# A fitted model's guesses for materials that may not exist (not calculations)

We ran ML-r²SCAN+rVV10 on the (001) surface of Cs3In2Sb2 in Immm and found that its surface energy per unit area is 0.20 J/m2. We ran ML-r²SCAN+rVV10 on SeIBr (-1 1 1) in No. 2 and found that its surface energy per unit area is 0.17 J/m2. We ran ML-HSE06 + spin-orbit coupling on the junction between In0.125Ga0.875Sb and In0.875Al0.125As0.8125Sb0.1875, (001) orientation, at the in-plane lattice constant of GaSb (remark: this method failed a lab check) and found that its E_v(In0.125Ga0.875Sb) - E_v(In0.875Al0.125As0.8125Sb0.1875) is 0.51 eV. When BeZr on amorphous HfO2 is calculated with ML-r²SCAN (remark: a learned potential made the glass), the unrelaxed W_ad is 3.64 J/m2.